Estimated by a model fitted to DFT

Crystal; System; Method; Remark; Transition level ε(+/0) measured from the VBM [eV]
monoclinic HfO2; nearest-neighbor Cd_Hf–Ta_Hf pair; estimated hybrid DFT (HSE06); shallow levels aren't counted; 0.87